These calculated values have been blurred a little, so none is exact

## rutile GeO2, vacancy-mediated Sr diffusion on the Ge sublattice, q=-6
approximate DFT-r2SCAN results
remark: The guest and the vacancy have formal charges of one sign, so they may repel, and be kept together only by the definition
ΔEm ([1 1 0] direction): 2.08 eV

## rutile O2Sn, interstitial Ta diffusion, q=+5
approximate DFT-r2SCAN results
remark: r2SCAN's barrier changed by -0.42 eV from the smaller supercell to the larger, so it may not be converged in the cell's size; The lowest form's or the saddle's largest moves, in the smaller cell and then in HSE06, add up to over 0.8 Å, so HSE06's value is less sure
ΔEm ([1 0 0] direction): 1.26 eV

## wurtzite AlN, interstitial Ag diffusion, q=+1
approximate DFT-r2SCAN results
migration barrier within the (0 0 1) plane: 0.77 eV

## CdTe (space group F-43m), Ag migration by the interstitial mechanism, zinc-blende, charge +1
approximate DFT-HSE06 results
3D migration barrier: 0.04 eV

## zircon-type HfO4Si, interstitial Ge diffusion, q=0
approximate DFT-r2SCAN results
remark: The lowest form's or the saddle's largest moves, in the smaller cell and then in HSE06, add up to over 0.8 Å, so HSE06's value is less sure
ΔEm ([0 0 1] direction): 0.31 eV

## corundum Al2O3, interstitial Fe diffusion, q=+2
approximate DFT-r2SCAN results
remark: At the highest saddle the closed shell isn't the lowest electronic state; If the spin changes on the way, to 4 unpaired electrons, the barrier in r2SCAN could be as low as 3.06 eV; If the spin changes on the way, to 4 unpaired electrons, the barrier in HSE06 could be as low as 2.54 eV; If the spin changes on the way, to 2 unpaired electrons, the barrier in r2SCAN in the smaller cell could be as low as 3.61 eV
ΔEm ([0 0 1] direction): 4.96 eV

## rock-salt NZr, vacancy-mediated C diffusion on the N sublattice
approximate DFT-r2SCAN results
3D migration barrier: 4.22 eV

## zircon-type O4SiZr, interstitial Ga diffusion, q=+3
approximate DFT-HSE06 results
ΔEm ([0 0 1] direction): 0.47 eV

## rhombohedral FOY, interstitial Si diffusion, q=+4
approximate DFT-HSE06 results
remark: In r2SCAN a form with the displaced host atom further from the guest, or the host further rearranged, lies up to 0.3 eV below the lowest compact form; In r2SCAN the search met a form with two or more host atoms on other elements' sites, 2.6 eV under the path's top; The r2SCAN search in 96 sites also met a path whose top is at only about 1.6 eV; The lowest form's or the saddle's largest moves, in the smaller cell and then in HSE06, add up to over 0.8 Å, so HSE06's value is less sure
migration barrier within the (0 0 1) plane: 2.14 eV

## monoclinic O2Zr, interstitial As diffusion, q=+5
approximate DFT-HSE06 results
ΔEm ([1 0 1] direction): 2.56 eV

## bulk 2H-MoS2, interstitial Li diffusion, q=+1
approximate DFT-HSE06 results
migration barrier within the (0 0 1) plane: 0.13 eV

## garnet Al5O12Y3, interstitial Ni diffusion, q=+2, unpaired electrons: 2
approximate DFT-HSE06 results
3D migration barrier: 0.64 eV